Machine-learning estimates, not calculations

Q: What does estimated hybrid DFT (HSE06) give for substitutional Zn complexed with a F interstitial defect (Zn_C–Fᵢ) in cubic diamond (C)?
A: The binding energy (positive if they attract) (Zn_C(0) + F_i(-1) → Zn_C–F_i(-1)) is 2.03 eV.

Task: estimate the ML-hybrid DFT (HSE06) result for a Te dopant on a N site complexed with a Ti dopant on a Si site (Te_N–Ti_Si) in β-Si₃N₄.
Answer: binding energy (positive if they attract) (Te_N(-1) + Ti_Si(-2) → Te_N–Ti_Si(-3)) 0.4 eV

Task: estimate the ML-hybrid DFT (HSE06) result for Ag migration by the interstitial mechanism in AlN [P63mc] (wurtzite, charge 0).
Answer: migration barrier 0.69 eV

Q: What does ML-predicted hybrid DFT (HSE06) give for a La dopant on a Hf site complexed with a Nb dopant on a Hf site (La_Hf–Nb_Hf) in ferroelectric orthorhombic HfO₂?
A: The binding energy (positive if they attract) (between neutral defects) is 3.43 eV.

Task: estimate the estimated hybrid DFT (HSE06) result for Te on C's site next to interstitial Fe in 4H-SiC [P63mc].
Answer: binding energy (positive if they attract) (Te_C(+2) + Fe_i(0) → Te_C–Fe_i(+2)) 0.25 eV

Q: What does estimated hybrid DFT (HSE06) give for a Li dopant on a Ga site complexed with a Zr dopant on a Ga site (Li_Ga–Zr_Ga) in GaN (remark: shallow levels aren't counted)?
A: The transition level above valence band (+1/0) is 0.13 eV.